# Predictions of a model fitted to DFT for materials that may not exist

Task: estimate the ML-RPBE result for the (110) surface of Ti4HfSiP2 (I4/mcm).
Answer: S adsorption energy (RPBE) -3.2 eV

Q: What does an ML model of the study of adsorption in HSE06 (starting from r2SCAN's structures) give for the (001) surface of Re₂NbYRa₂Ba₂O₁₂ (P4mm)?
A: The adsorption energy E_ads of F at the HSE06 level is -1.7 eV.

Task: estimate the ML-RPBE result for the (100) surface of Li₂SiSn₈Te₁₁ (P4mm).
Answer: H adsorption energy (RPBE) 0.2 eV

Task: estimate the ML-BEEF-vdW, on RPBE's structures result for the (111) surface of Co₇Mg₄As₆ (Im3̄m).
Answer: OOH adsorption energy (BEEF-vdW) 2.5 eV

Q: What does ML-BEEF-vdW, on RPBE's structures give for the (112) surface of IrNiYSi₂ (I4̄m2)?
A: The O adsorption energy (BEEF-vdW) is -1.3 eV.

Q: What does ML-RPBE give for the (20-1) surface of ReSn2 (C2/m)?
A: The ΔE_ads(COOH) at the RPBE level is -0.6 eV.

Q: What does an ML model of the study of adsorption in HSE06+D4 (starting from r2SCAN's structures) give for the (011̄5) surface of ordered Sn₀.₆Ge₀.₄ (R3̄m)?
A: The HSE06-D4 adsorption energy of COOH is -0.6 eV.

Task: estimate the ML-RPBE result for the (201) surface of Ba₃ScN₄ (Cmmm).
Answer: H adsorption energy (RPBE) -1.0 eV

Q: What does ML-DFT-r2SCAN give for the (21̄1̄2) surface of Au₇Rh₂ (P3̄1m)?
A: The r²SCAN adsorption energy of H is -0.4 eV.

Q: What does ML-RPBE give for the (100) surface of Ta₆MgS₈ (P1)?
A: The O adsorption energy (RPBE) is -1.2 eV.

Q: What does ML-BEEF-vdW, on RPBE's structures give for the (110) surface of Rb4Ir4Pt4Ga3SiAs4 (P4mm)?
A: The OH adsorption energy (BEEF-vdW) is -0.8 eV.

Task: estimate the ML model of the study of adsorption in HSE06+D4 (starting from r2SCAN+rVV10's structures) result for the (001) surface of Cu₇Ni₆ (I4/mmm).
Answer: oxygen adsorption energy E_ads at the HSE06-D4 level 0.6 eV

Task: estimate the ML-RPBE result for the (110) surface of SnTiZr₆HfBa₂ (Pmm2).
Answer: ΔE_ads(CO) at the RPBE level -2.7 eV

Q: What does an ML model of the study of adsorption in HSE06 (starting from r2SCAN's structures) give for the (101̄) surface of Pb₃Ga₃La₈Ba₆N₉ (P2₁/m)?
A: The adsorption energy E_ads of Cl at the HSE06 level is -2.5 eV.

Task: estimate the ML-BEEF-vdW, on RPBE's structures result for the (201̄) surface of Ru₂Y₂B₂C (C2/m).
Answer: H adsorption energy (BEEF-vdW) -0.7 eV

Task: estimate the ML model of the study of adsorption in HSE06+D4 (starting from r2SCAN's structures) result for the (20-21) surface of LaCu5 (P6/mmm).
Answer: HSE06-D4 adsorption energy of CO -1.7 eV

Q: What does ML-DFT-r2SCAN give for the (103) surface of In₂Ru₃Mo (P4/mmm)?
A: The r²SCAN adsorption energy of C is 1.5 eV.

Q: What does ML-RPBE give for the (101̄1) surface of Ga₄Cu₆Sc (P6̄m2)?
A: The O adsorption energy (RPBE) is -1.0 eV.

Task: estimate the ML model of the study of adsorption in HSE06+D4 (starting from r2SCAN's structures) result for the (101̄3) surface of ZnPt₂Er (P6₃/mmc).
Answer: hydrogen adsorption energy E_ads at the HSE06-D4 level -0.7 eV

Task: estimate the ML-DFT-r2SCAN result for the (101) surface of Al₆AuSr (P4/mmm).
Answer: r²SCAN adsorption energy of S -2.3 eV

Task: estimate the ML-RPBE result for the (121) surface of Al₁₅Co₁₆B (P2/c).
Answer: O adsorption energy (RPBE) -0.7 eV

Q: What does ML-RPBE give for the (101) surface of Be₃Pt₂Rh₂ (I4/mmm)?
A: The H adsorption energy (RPBE) is -0.4 eV.

Q: What does an ML model of the study of adsorption in HSE06+D4 (starting from r2SCAN's structures) give for the (101) surface of Ru₂Re₃WTa₉ (I4mm)?
A: The HSE06-D4 adsorption energy of OH is -2.1 eV.

Task: estimate the ML model of the study of adsorption in HSE06 (starting from r2SCAN's structures) result for the (102) surface of MoCu4Si3 (P4/mmm).
Answer: adsorption energy E_ads of N at the HSE06 level -0.4 eV